Neural-network predictions for real and hypothetical materials (not calculations):

With ML-DFT-r2SCAN, we obtain for the (011) surface of Ta5Nb5MoW (P2/c) a work function Φ of 3.87 eV.
With ML-r2SCAN+rVV10, we obtain for a hexagonal C (0001)/CaF2 (111) stack, fit 2 (remark: this method failed a lab check) an interface separation energy of 0.26 J/m^2.